Machine-learning estimates for possibly hypothetical materials.

With ML-r²SCAN+rVV10 with HSE06 band edges, we obtain for the Cu(001)/CaF$_2$(111) interface an electron injection barrier of 3.7 eV.
Calculations on the Au(111)/Si-terminated La$_2$SiO$_5$(010) interface with ML-r²SCAN+rVV10 with HSE06 band edges yield an electron injection barrier of 3.2 eV.
With ML-r²SCAN+rVV10 with HSE06 band edges, we obtain for Nb(110) on YAlO3(010) (orthorhombic perovskite structure) an electron injection barrier of 3.4 eV.
Calculations on the Al(111)/bixbyite-type In$_2$O$_3$(110) interface with ML-r²SCAN+rVV10 with HSE06 band edges yield an electron injection barrier of -0.5 eV.
With ML-r²SCAN+rVV10 with HSE06 band edges, we obtain for CuPd(110) on Ta2O5(100) (B-type pentoxide structure) an electron injection barrier of 0.9 eV.
With ML-r²SCAN+rVV10 with HSE06 band edges, we obtain for CuAu(101) on HfO2(100) (polar orthorhombic hafnia structure) an electron injection barrier of 2.0 eV.
With ML-r²SCAN+rVV10 with HSE06 band edges, we obtain for the CuPd(110)/Li$_3$PO$_4$(010) interface an electron injection barrier of 4.6 eV.
With ML-r²SCAN+rVV10 with HSE06 band edges, we obtain for the Pb(001)/YVO$_4$(110) interface an electron injection barrier of 0.3 eV.